Calculated results with some random noise added

Q: What does approximate HSE06 give for the Nb_Hf–N_i center in monoclinic hafnium(IV) oxide (remark: Nb_Hf–N_i can rearrange into a lower defect; N_i can rearrange into a lower defect)?
A: The pairing energy (Nb_Hf• + N_i′ ⇌ (Nb_Hf-N_i)×, positive means attraction) is 0.74 eV.